Rough figures, taken from calculations and perturbed at random.

The approximate HSE06 value of the E(7+/5+) - E<sub>VBM</sub> for the S–Al complex (S<sub>O</sub>–Al<sub>Hf</sub>) in m-hafnium oxide (remark: Al_Hf–S_O(+7) has rearranged away from the named sites; the host may rearrange around Al_Hf–S_O(+7); Al_Hf–S_O(+7) may not be converged; the host may rearrange around Al_Hf–S_O(+5); Al_Hf–S_O(+5) may not be converged; a level of Al_Hf–S_O may be missing) is 1.1 eV.
Next is Al<sub>0.0625</sub>Ga<sub>0.9375</sub>N/Al<sub>0.9375</sub>Ga<sub>0.0625</sub>N, strained to AlN (0001), where approximate HSE06+SOC puts the CBO (second layer − the first layer) at about 1.6 eV.
[approximate r²SCAN] The segregation energy relative to bulk silicon for substitutional Be on Ge or Si sites at the Ge/Si(110) interface (0.8·10¹⁴ at./cm²) is about -1.2 eV.
The approximate HSE06 functional places the metastable E<sub>CBM</sub> - E(0/-) for the O–Al complex (O<sub>i</sub>–Al<sub>Si</sub>) in silicon at about 0.82 eV.
Estimated binding energy (> 0 is attractive) for (Si<sub>Ga</sub>–v<sub>N</sub>)<sup>+</sup> formed from Si<sub>Ga</sub><sup>+</sup> + v<sub>N</sub><sup>0</sup> for the vacancy–Si complex (v<sub>N</sub>–Si<sub>Ga</sub>) in gallium nitride (approximate HSE06): about -0.6 eV.
In the case of a film of cubic YMg(100) on cubic BaNbO<sub>3</sub>(100), the ideal work of separation (W<sub>sep</sub>) from approximate r²SCAN+rVV10 is about 2.14 J m-2.
Modelling the Be–Be complex (Be<sub>Al</sub>–Be<sub>Al</sub>) in aluminum arsenide with approximate HSE06, one finds that the binding energy (> 0 is attractive) for neutral pair from neutral constituents is about 1.1 eV.
The approximate HSE06 number for the segregation energy relative to bulk germanium of Ge on (001)-oriented Si<sub>0.25</sub>Ge<sub>0.75</sub> with S occupying Ge or Si lattice sites at the interface (1.59·10¹⁴ at./cm²) (remark: the alloy is an ordered stand-in) is about -0.22 eV.
Within approximate r²SCAN+rVV10, the ideal work of separation (W<sub>sep</sub>) for Pm-3m FeCo(110) on P-62m TaN(10-10) comes to about 3.70 J m-2.
[approximate r²SCAN] The metastable E(-/2-) - E<sub>VBM</sub> for the B–B complex (B<sub>Al</sub>–B<sub>Al</sub>) in aluminum nitride (remark: some electrons of B_Al–B_Al(-2) may be the host's own) is about 4.08 eV.
The approximate r²SCAN prediction for the segregation energy relative to bulk germanium of Ge on (001)-oriented Si<sub>0.25</sub>Ge<sub>0.75</sub> with N occupying Ge or Si lattice sites at the interface (1.59·10¹⁴ at./cm²) (remark: another sort of site lies lower; the alloy is an ordered stand-in) is -0.17 eV.
